Estimates, from a fitted model

# ML-estimated band-gap energy [eV]; ML-estimated thermal conductivity κ [W/(m K)]
lithium indium tin oxide LiIn$_{0.95}$Sn$_{0.05}$O$_{2}$ | 4.1, 4.79
Si$_{3}$P$_{2}$Pt$_{2}$Rh | 0.79, 8.5
P$_{2}$As$_{0.85}$Sb$_{1.15}$S$_{5}$ | 1.9, 1.22
Nd(InSe2)3 | 1.0, 0.65
Hg$_{8}$FeO$_{2}$F$_{14}$ | 3.0, 0.87
Ibam Cs2Cd3O4 | 2.6, 1.67
I7Pt3 | 1.4, 1.58
HgZrS$_{0.57}$Te$_{2.43}$ | 0.67, 0.62
K$_{2}$Se$_{0.96}$Te$_{0.04}$ | 1.9, 2.63
Ag2SnSiS4 | 2.2, 0.348
Pnma Ba$_{2.7}$Cr$_{0.3}$FeS$_{4}$Cl | 1.5, 1.05
Ta$_{2}$O$_{4.75}$S$_{0.25}$ | 3.6, 2.77
aluminum gallium bromide Al$_{0.99}$Ga$_{0.01}$Br$_{3}$ | 5.2, 1.12
F-43m Al0.51Ga0.49N | 4.5, 56
KZn0.7Ca0.3As | 1.0, 1.56
cadmium zinc chloride Cd$_{0.95}$Zn$_{0.05}$Cl$_{2}$ | 5.8, 1.55
InAs$_{0.71}$Sb$_{0.29}$ | 0.18, 8.1
cesium hexabromoselenate | 2.2, 0.498
CeSeCl | 2.1, 1.35
LaCrSiO5 | 3.5, 3.96
magnesium tungsten nitride Mg$_{6}$W$_{3}$N$_{8}$ | 1.5, 12.1
P2_12_12_1 CsSe4SiTm | 2.6, 0.76
rubidium zirconium sulfide Rb$_{2}$ZrS$_{3}$ | 2.4, 1.23
Ba2Cd0.95Sn0.05TeO6 | 3.4, 2.97
Sr2TiMnSn2N6 | 1.6, 3.10
MnHSO$_{5}$ | 2.6, 2.65
lithium thallium sulfide LiTlS | 1.8, 1.03
lanthanum praseodymium copper sulfide La$_{1.98}$Pr$_{0.02}$CuS$_{4}$ | 2.1, 1.36
PbNd2Rb4K2Br14 | 3.6, 0.342
IrS1.8O0.2 | 0.8, 9.4
Ca$_{5}$P$_{3}$IO$_{12}$ | 6.1, 1.85
europium gallium copper sulfide EuGaCuS$_{3}$ (Cmcm) | 2.2, 1.54